Estimates from a network trained on simulations for possibly hypothetical materials

At the ML-r2SCAN level, B1 Ir2 Ni1 Rh1 (P4/mmm, No. 123) shows a cohesive energy with spin-orbit coupling of 5.9 eV/atom. According to ML-r2SCAN, TiPd4Pt (Cmmm) has a cohesive energy with spin-orbit coupling of 4.9 eV/atom. According to ML-r2SCAN, SrIn4Ga2 (Cmmm) has a cohesive energy with spin-orbit coupling of 2.6 eV/atom. At the ML-r2SCAN level, Ca9 Mg9 Ni11 Ru8 Zr11 (R3m, No. 160) shows a cohesive energy with spin-orbit coupling of 4.3 eV/atom. At the ML-r2SCAN level, Bi1 La1 O12 W2 Y2 (P4̄, No. 81) shows a cohesive energy with spin-orbit coupling of 6.4 eV/atom. At the ML-r2SCAN level, CaAu3Sn (Imma) shows a cohesive energy with spin-orbit coupling of 3.6 eV/atom. According to ML-r2SCAN, Fe5 Sb1 Ta4 (P4/mmm, No. 123) has a cohesive energy with spin-orbit coupling of 5.6 eV/atom. According to ML-r2SCAN, La3 Sn1 Th4 (R3̄m, No. 166) has a cohesive energy with spin-orbit coupling of 4.7 eV/atom. According to ML-r2SCAN, Ag7 Al3 (P6₃/mcm, No. 193) has a cohesive energy with spin-orbit coupling of 3.2 eV/atom. According to ML-r2SCAN+rVV10, C11H14BrKCl4O2Pt (C2/m) has a cohesive energy with spin-orbit coupling of 4.4 eV/atom. According to ML-r2SCAN+rVV10, Fr6 Pb3 Tl2 Y1 (Pmmn, No. 59) has a cohesive energy with spin-orbit coupling of 2.0 eV/atom. According to ML-r2SCAN, Ba3 Ca1 Cr2 O9 (P1̄, No. 2) has a cohesive energy with spin-orbit coupling of 5.5 eV/atom.